{"compound": "Ba2PBr", "space_group": "R-3m", "method": "ML-r2SCAN and r2SCAN+rVV10", "static relative permittivity": 13.7}
{"compound": "Y3GaS6", "space_group": "P-1", "method": "ML-r2SCAN", "static relative permittivity": 13.1}